# Approximate values from a learned model for materials that may not exist

| Crystal | Symmetry | Case | Theory | Result |
|---|---|---|---|---|
| CoFeO32Zn30 | Pmmm, orthorhombic | evaluated at temperature T = 300 K | ML-r²SCAN+U | lattice contribution to thermal conductivity in the isotopically pure limit 17.0 W m-1 K-1 |
| Nb2O9Ti2 | F-43m, cubic | temperature: 300 | ML-DFT (r2SCAN) | lattice contribution to the thermal conductivity at room temperature (directional average, single isotope per element, r2SCAN + BTE) 2.57 W m-1 K-1 |
| Mg2HgZnTe4 | I-42m | - | ML-r²SCAN+rVV10 | lattice contribution to the thermal conductivity at room temperature (directional average, single isotope per element, r2SCAN + BTE) 2.21 W m-1 K-1 |
| AcLa2YSeO5 | I4mm | temperature: 300 | ML-DFT (r2SCAN) | lattice contribution to the thermal conductivity at room temperature (directional average, single isotope per element, r2SCAN + BTE) 5.0 W m-1 K-1 |
| Ba3CoO6Ru | C2/c, monoclinic | evaluated at temperature T = 300 K | ML-r²SCAN+U | lattice contribution to thermal conductivity in the isotopically pure limit 2.78 W m-1 K-1 |
| ordered Cs0.5Na0.5OsO4 | P-3m1, trigonal | evaluated at temperature T = 300 K | ML-r²SCAN+U | lattice contribution to thermal conductivity in the isotopically pure limit 0.78 W m-1 K-1 |
| Ge2O8SnTi2Zr | P-1, triclinic | temperature: 300 | ML-DFT (r2SCAN) | lattice contribution to the thermal conductivity at room temperature (directional average, single isotope per element, r2SCAN + BTE) 4.1 W m-1 K-1 |
| BiGa4LaO16Sb2 | Cmmm, orthorhombic | evaluated at temperature T = 300 K | ML-DFT (r2SCAN) | lattice contribution to thermal conductivity in the isotopically pure limit 7.8 W m-1 K-1 |
| Ba12FeSi3S20 | Pm | - | ML-r²SCAN+rVV10 | lattice contribution to the thermal conductivity at room temperature (directional average, single isotope per element, r2SCAN + BTE) 0.87 W m-1 K-1 |
| Ti8CrSiP6O30 | P-1 | at 300 K | ML-r²SCAN+U | lattice contribution to thermal conductivity in the isotopically pure limit 4.7 W m-1 K-1 |
| ordered PtI1.5Br0.5 | Ima2, orthorhombic | temperature: 300 | ML-r²SCAN+rVV10 | lattice contribution to the thermal conductivity at room temperature (directional average, single isotope per element, r2SCAN + BTE) 0.84 W m-1 K-1 |
| BaCF2O3Sr | P6_3/m, hexagonal | evaluated at temperature T = 300 K | ML-r²SCAN+U | lattice contribution to thermal conductivity in the isotopically pure limit 1.51 W m-1 K-1 |
| FeO6ScSe | P4_2nm, tetragonal | evaluated at temperature T = 300 K | ML-r²SCAN+U | lattice contribution to thermal conductivity in the isotopically pure limit 11.0 W m-1 K-1 |
| ordered Sr4.5Ca1.5Ga3Sn6O22 | C2, monoclinic | temperature: 300 | ML-DFT (r2SCAN) | lattice contribution to the thermal conductivity at room temperature (directional average, single isotope per element, r2SCAN + BTE) 3.09 W m-1 K-1 |
| CsPaS3 | Pm-3m, cubic | evaluated at temperature T = 300 K | ML-r²SCAN+rVV10 | lattice contribution to thermal conductivity in the isotopically pure limit 3.4 W m-1 K-1 |
| S2SeZn3 | Cc, monoclinic | - | ML-DFT (r2SCAN) | lattice contribution to the thermal conductivity at room temperature (directional average, single isotope per element, r2SCAN + BTE) 18.7 W m-1 K-1 |